ML-r2SCAN+rVV10 with HSE06 band edges predicts that monoclinic germanium disulfide (001) grown on C54 RuAl2 (001) has a valence band offset (GeS2 relative to RuAl2) of -2.16 eV.
ML-r2SCAN+rVV10 with HSE06 band edges gives R-3c AlF3(01-12) on Fm-3m GeTe(100) a valence band offset (AlF3 relative to GeTe) of -7.25 eV.